Rough figures, taken from calculations and perturbed at random

| compound | system | theory | result |
|---|---|---|---|
| 4H-SiC | nearest-neighbor Si_C–Si_C pair | approximate HSE06 | binding energy E_b for Si_C^{0} + Si_C^{0} ⇌ (Si_C–Si_C)^{0} (energy cost of separating the pair) 0.12 eV |
| m-HfO2 | nearest-neighbor S_O–Ba_Hf pair | approximate HSE06 | charge-state transition level (0/2−) referenced to the VBM 2.86 eV |